Estimated by a model fitted to DFT

| formula | functional | work of separation [J/m^2] |
|---|---|---|
| yttrium scandate (110) grown on Ca3Ti2O7 (110) | ML-r2SCAN+rVV10 | 2.2 |